Rh(111)–monolayer PdS2 interface by ML-r²SCAN+rVV10 with HSE06 band edges (remark: this method failed a lab check) → electron barrier 0.80 eV
Mo(111)–monolayer WSSe (S side down) interface by ML-r²SCAN+rVV10 with HSE06 band edges (remark: this method failed a lab check) → electron barrier 0.65 eV
Rh(100)–monolayer MoSSe (Se side down) interface by ML-r²SCAN+rVV10 with HSE06 band edges (remark: this method failed a lab check) → electron barrier 1.04 eV
monolayer MoSe2 on RuO2(110) by ML-r²SCAN+rVV10 with HSE06 band edges (remark: this method failed a lab check) → electron barrier 1.40 eV
Ti3C2Cl2–monolayer α-In2Se3 (octahedral In down) interface by ML-r²SCAN+rVV10 with HSE06 band edges (remark: this method failed a lab check) → electron barrier -0.19 eV
NiSi2(110)–monolayer α-In2Se3 (tetrahedral In down) interface by ML-r²SCAN+rVV10 with HSE06 band edges (remark: this method failed a lab check) → electron barrier 0.57 eV
Ni(110)–monolayer MoS2 interface by ML-r²SCAN+rVV10 with HSE06 band edges (remark: this method failed a lab check) → electron barrier 0.77 eV
Os(10-10)–monolayer WSi2N4 interface by ML-r²SCAN+rVV10 with HSE06 band edges (remark: this method failed a lab check) → electron barrier 1.12 eV